These calculated values have been blurred a little, so none is exact.

Approximate DFT (r2SCAN) predicts the dopant–vacancy binding energy (positive for a bound pair) for vacancy-assisted diffusion of substitutional palladium on ruthenium sites in hcp ruthenium metal (#194) to be 0.3 eV.
The dopant–vacancy binding energy (positive for a bound pair) for Ge migration by the vacancy mechanism in Ir (Fm-3m, fcc, on Ir's site, paired with a vacancy of Ir), according to approximate DFT (r2SCAN), is about 0.34 eV.
Density functional theory with approximate DFT (r2SCAN) puts the dopant–vacancy binding energy (positive for a bound pair) for vacancy-assisted diffusion of substitutional copper on nickel sites in fcc nickel (#225) at 0.09 eV.
Approximate DFT (r2SCAN) dopant–vacancy binding energy (positive for a bound pair) for Cu migration by the vacancy mechanism in Ti (P63/mmc, hcp, on Ti's site, paired with a vacancy of Ti): 0.03 eV.
The dopant–vacancy binding energy (positive for a bound pair) for vacancy-assisted diffusion of substitutional germanium on rhodium sites in fcc metallic rhodium (#225), according to approximate DFT (r2SCAN), is 0.21 eV.
